formula & method & remark & Schottky barrier Φ$_{n}$ [eV] \\
\hline
Mg$_{2}$Y/Si(111) & ML-r2SCAN with HSE06 band edges & this method failed a lab check & 0.27 \\
MoAl$_{5}$/β-Ga$_{2}$O$_{3}$($\bar{2}$01) & ML-r2SCAN with HSE06 band edges & this method failed a lab check & -0.39 \\
HfGe$_{2}$/AlGaN$_{2}$(000$\bar{1}$) & ML-r2SCAN with HSE06 band edges & this method failed a lab check & 2.18 \\
HfRu/InGaAs$_{2}$(001) & ML-r2SCAN with HSE06 band edges & this method failed a lab check & -0.12 \\